Machine-learning estimates, not calculations

Q: What does ML-estimated DFT-HSE06 give for the complex formed by Fe substituting for W and Mg substituting for W in tungstenite (tungsten(IV) sulfide) [P6_3/mmc, #194]?
A: The binding energy (positive if they attract) (Fe_W(0) + Mg_W(-2) → Fe_W–Mg_W(-2)) is 0.15 eV.

Q: What does ML-DFT-HSE06 give for the complex formed by As substituting for Zr and Mg substituting for Zr in ordered Hf0.5Zr0.5O2 [Pc, #7] (long-range-ordered alloy) (remark: shallow levels aren't counted)?
A: The transition level above valence band (-3/-5) is 5 eV.

Task: estimate the surrogate DFT-r2SCAN result for In_i diffusion in 4H-carborundum [P6_3mc, #186] (charge state +1).
Answer: migration barrier 2.23 eV

Task: estimate the ML-estimated DFT-HSE06 result for the complex formed by F substituting for S and an interstitial C atom in zincblende zinc monosulfide (remark: shallow levels aren't counted).
Answer: transition level above valence band (+2/+1) 0.45 eV

Q: What does surrogate DFT-HSE06 give for the complex formed by Lu substituting for Hf and Ti substituting for Hf in polar orthorhombic hafnium(IV) oxide [Pca2_1, #29] (remark: shallow levels aren't counted)?
A: The transition level above valence band (0/-1) is 0.7 eV.

Task: estimate the ML-DFT-HSE06 result for the complex formed by Zn at a substitutional site and a native C interstitial in C (carbon) [Fd-3m, #227] (remark: shallow levels aren't counted).
Answer: transition level above valence band (+1/0) 2.16 eV

Q: What does ML-estimated DFT-r2SCAN give for Ni_i diffusion in rocksalt magnesium monoxide [Fm-3m, #225] (charge state +1)?
A: The migration barrier is 0.28 eV.

Q: What does ML-estimated DFT-HSE06 give for Cl_i diffusion in monoclinic zirconium(IV) oxide [P2_1/c, #14] (charge state +3)?
A: The migration barrier is 2.17 eV.

Task: estimate the ML-estimated DFT-r2SCAN result for V_Co-mediated Ca_Co diffusion in hcp cobalt metal [P6_3/mmc, #194].
Answer: migration barrier 1.3 eV

Task: estimate the ML-predicted DFT-HSE06 result for Si on Ga's site next to interstitial Mn in zinc-blende GaSb [F-43m].
Answer: binding energy (positive if they attract) (Si_Ga(+1) + Mn_i(0) + e⁻ → Si_Ga–Mn_i(0)) 0.22 eV

Q: What does ML-predicted DFT-HSE06 give for O on Se's site next to Sc on W's site in 2H-WSe2 [P63/mmc]?
A: The binding energy (positive if they attract) (O_Se(0) + Sc_W(-1) → O_Se–Sc_W(-1)) is 0.69 eV.

Task: estimate the estimated DFT-HSE06 result for the complex formed by Ge substituting for Y and Sr substituting for Y in cubic yttrium sesquioxide [Ia-3, #206].
Answer: binding energy (positive if they attract) (Ge_Y(+1) + Sr_Y(0) → Ge_Y–Sr_Y(+1)) 0.65 eV

Task: estimate the ML-estimated DFT-HSE06 result for C on Ge's site next to interstitial Ge in diamond-cubic Ge [Fd-3m].
Answer: binding energy (positive if they attract) (C_Ge(0) + Ge_i(0) → C_Ge–Ge_i(0)) 1.18 eV

Q: What does ML-estimated DFT-HSE06 give for Mo on Ga's site next to interstitial Na in zinc-blende GaP [F-43m] (remark: shallow levels aren't counted)?
A: The transition level above valence band (+1/0) is 1.29 eV.

Task: estimate the ML-estimated DFT-HSE06 result for the complex formed by Zr substituting for Ga and an interstitial F atom in wurtzite gallium mononitride [P6_3mc, #186].
Answer: binding energy (positive if they attract) (Fermi level at mid-gap) 1.04 eV

Task: estimate the ML-estimated DFT-HSE06 result for the complex formed by Sn substituting for Si and an interstitial K atom in low quartz (silicon(IV) oxide).
Answer: binding energy (positive if they attract) (Fermi level at the valence band's top) 0.22 eV